Surrogate-model predictions

- Fm-3m PtSn2(110) on P63/mmc AlTi4N3(0001): ML-r²SCAN+rVV10 ideal work of separation 3.3 J/m²
- NbN(10-12) (P-6m2)/SrGa4(101) (I4/mmm) stack: ML-r²SCAN+rVV10 ideal work of separation 3.1 J/m²
- V(110) (Im-3m)/AuZn(110) (Pm-3m) stack: ML-r²SCAN+rVV10 ideal work of separation 3.7 J/m²
- LaSb(100) (Fm-3m)/WS2(0001) (P63/mmc) stack: ML-r²SCAN+rVV10 (remark: this method failed a lab check: work of separation) ideal work of separation 0.4 J/m²
- PbS(110) (Fm-3m)/BaSiO3(001) (P212121) stack: ML-r²SCAN+rVV10 ideal work of separation 0.5 J/m²
- HfH2(112) (I4/mmm)/NaF(100) (Fm-3m) stack: ML-r²SCAN+rVV10 (remark: this method failed a lab check: work of separation) ideal work of separation 1.1 J/m²
- Ir(111) (Fm-3m)/Ta3N5(110) (Cmcm) stack: ML-r²SCAN+rVV10 (remark: this method failed a lab check: work of separation) ideal work of separation 2.2 J/m²
- BiGaO3(100) (Pcca)/Sr3GeO(010) (Pnma) stack: ML-r²SCAN+rVV10 ideal work of separation 1.5 J/m²
- Ir3Si(101) (I4/mcm)/CuAlS2(103) (I-42d) stack: ML-r²SCAN+rVV10 (remark: this method failed a lab check: work of separation) ideal work of separation 2.1 J/m²
- Fm-3m BaO(100) on Pna21 ZnCl2(010): ML-r²SCAN+rVV10 ideal work of separation 0.8 J/m²
- Pb(001)/La2O3(0001) interface: ML-r²SCAN+rVV10 (remark: this method failed a lab check: a work of adhesion's change between two substrates) ideal work of separation 0.4 J/m²
- InP(110) (F-43m)/InGaP2(100) (P-4m2) [zincblende (110)] stack: ML-r²SCAN+rVV10 ideal work of separation 1.9 J/m²